# Properties predicted by machine learning for possibly hypothetical materials (not calculations)

formula	symmetry	system	functional	remark	result
NaBi2PaS6	R3	Pa on Na's site	ML-HSE06	further charges may be stable	ε(1+/0) − Ev 2.1 eV
CaPd9Hg2	Fmmm	-	ML-r²SCAN	-	modulus of rigidity (G) 36 GPa
Pt	-	dilute Ni solute	ML-r²SCAN	-	impurity solution energy relative to its pure element -0.4 eV
Hf2NbB2	P4/mbm, tetragonal	-	ML-r²SCAN	-	compression modulus 195 GPa
Pd15Zn4Mn	P4/mmm	(112) surface	ML-r²SCAN	-	surface energy σ 1.5 J m-2
LuSi on a diamond(001) substrate	-	-	ML-r²SCAN	-	interfacial energy per unit area (γ_int) 3.8 J m-2
CsCePdTe3	Cmcm, orthorhombic	migration of the Te interstitial, path: the easiest	ML-r²SCAN on a learned potential's paths	-	migration barrier Em 0.4 eV
Ti4Ni7ReO28	R3, rhombohedral	-	ML-r²SCAN	-	predicted bandgap 0.0 eV
Sc3Bi3As4Pt9Se8	P4/mmm, tetragonal	-	ML-r²SCAN	-	plasma energy 2.7 eV
Ca4MgAu5	P4/mmm, tetragonal	(1 0 3) facet	ML-RPBE	-	DFT (RPBE) adsorption energy for N* 0.5 eV
Bi2Te3(0001) on a Ca2AsI(0001) substrate	-	-	ML-r²SCAN+rVV10 with HSE06 band edges	-	barrier height for holes going from the film to the substrate -0.2 eV
CsVO2	C2/m, monoclinic	-	ML-r²SCAN+U	-	modulus of rigidity (G) 19 GPa
SrBO2(OH)	P21/c, monoclinic	-	ML-r²SCAN	-	hole effective mass mh* 4 m0
ZrFeAs2	P4/nmm, tetragonal	(1 0 1) facet	ML-r²SCAN	-	surface energy σ 1.1 J m-2
Sr2NH	R-3m, rhombohedral	(21-34) facet	ML-r²SCAN	-	valence band maximum below the vacuum level 2.6 eV
NaTa3O8	C2/c, monoclinic	O vacancy	ML-r²SCAN with HSE06 band edges	further charges may be stable	ε(1+/0) − Ev 4.0 eV
Ti3S	Cmcm	-	ML-r²SCAN	-	compression modulus 148 GPa
amorphous Hf57Al20Zr16La7 oxynitride with 36% N	-	-	ML-r²SCAN	a learned potential made the glass	static k value 22
CaAl2Te4	P4/nbm	Ni on Al's site, in the growth that favours it most	ML-r²SCAN+rVV10 with HSE06 band edges	further charges may be stable	formation energy (EF = Eg/2) 1.1 eV
CuAlSe2	I-42d, tetragonal	(1 1 0) facet, from the bulk band edges	ML-r²SCAN	-	valence band maximum below the vacuum level 5.4 eV
SrYIn2O8	F222, orthorhombic	-	ML-r²SCAN+U	-	predicted bandgap 0.1 eV
a-Si0.73Na0.17B0.1OxNy (N/(N+O) = 0.22)	-	-	ML-r²SCAN with HSE06's shift	a learned potential made the glass; this method failed a lab check	predicted Tauc band gap 5.6 eV
PbTiO3/LaAl0.5Ga0.5O3 heterojunction, pseudomorphic on CaHfO3(001)	-	-	an ML model of a dielectric-dependent hybrid+SOC	this method failed a lab check	barrier height for electrons going from the first layer to the second layer 2.1 eV
La4MgIn3	Cm, monoclinic	(0 1 0) facet	ML-r²SCAN	-	WF 3.3 eV